Surrogate-model predictions for known or invented materials:

With ML-r2SCAN+rVV10, we obtain for Ca₄SnTe₅ in I4 a shear modulus G of 25.1 GPa.
With ML-r²SCAN, we obtain for the (001) face of Sc₆C₃Se₂ in C2/m a specific surface energy of 1.01 J/m².
With ML-r²SCAN, we obtain for Ni₂Si in I4/mmm a plasma frequency of 6.65 eV.
With ML-r²SCAN, we obtain for La₉Sc₃Ge₁₂Pd₄Pt₉ in P3̄m1 a plasma frequency of 2.78 eV.
Calculations on Pb(111) on ThO2(110) (fluorite structure) with ML-r2SCAN+rVV10 (remark: this method failed a lab check) yield a work of separation W_sep of 0.62 J/m².
With ML-r²SCAN, we obtain for Ca₂Co₂As₂N in C2/m a bulk modulus of 73 GPa.
Calculations on interstitial Li in (NO)(BF4) in Pnma with an ML model of the study of a defect (r2SCAN+rVV10, against HSE06's band edges) (remark: further charges may be stable) yield an energy of formation of the defect with the Fermi energy at the gap centre, in the growth limit that favours it of 0.44 eV.
Calculations on the (103) face of Tl₂Fe₂PRhO₁₀ in I4mm with ML-r²SCAN yield a specific surface energy of 0.95 J/m².
With ML-r2SCAN+rVV10, we obtain for Cs₄Na₆Mg₅Zn₁₀Se₂₀ in C2/c a predicted electronic band gap of 2.24 eV.
With ML-r2SCAN+rVV10, we obtain for the (010) face of ZrSeS₂ in Pbcm a specific surface energy of 0.19 J/m².
Calculations on the (100) face of Ba₂HfO₄ in Fmm2 with ML-r²SCAN yield a VBM depth below vacuum of 3.76 eV.
With ML-r²SCAN, we obtain for a single Ni ↔ Ag site swap in NiAgSi₂ in P2₁/m (charge: 0) an energy cost of swapping two nearby atoms of 0.69 eV.
With ML-r2SCAN with HSE06 band edges, we obtain for TiZn₂/BeTe (110) (remark: this method failed a lab check) an E_c − E_F at the interface of 1.65 eV.
Calculations on O vacancy in BiOF in R-3m (in the growth that favours it most) with ML-r2SCAN with HSE06 band edges (remark: further charges may be stable) yield a defect formation energy at mid-gap of 0.02 eV.
Calculations on Nb₆OTe in Pm3̄ with ML-r²SCAN yield a bulk modulus of 196 GPa.
With ML-r²SCAN, we obtain for FeRu₂Al₃ in P4/mmm a plasma frequency of 4.05 eV.